Output of a DFT surrogate for materials that may not exist

formula; symmetry; case; theory; remark; result
LiZr4O4N2; P2/m; -; ML-DFT-r2SCAN; -; enthalpy of formation -2.70 eV atom⁻¹
H-doped hcp-Co at 750 K; -; -; ML-DFT-r2SCAN; -; Gibbs free energy of grain boundary segregation -0.17 eV
Au2SrP; I-4m2, no. 119; -; ML-DFT-r2SCAN; -; electrical resistivity at 300 K 54 μΩ-cm
Co4V3LiSb4; I-42m, no. 121; Vac_Sb; ML-r2SCAN with HSE06 band edges; further charges may be stable; acceptor ionization energy (−/0) 0.72 eV
InMgON; Pmc2_1, no. 26; -; ML-DFT-r2SCAN; -; static k value 9.3
(Si0.79Ti0.21)O2 glass; -; -; ML-DFT-HSE06; a learned potential made the glass; predicted band gap including tail states 5.10 eV
cubic Ar (100)/trigonal La2O3 (0001) junction; -; -; ML-r2SCAN+rVV10 with HSE06 band edges; -; valence band lineup (Ar measured from La2O3) -4.90 eV
amorphous Fe69Mg14Si9B8; -; -; ML-DFT-r2SCAN; "a learned potential made the glass; the modulus is about 15% above a fully relaxed glass's"; Young's modulus (Y) 123 GPa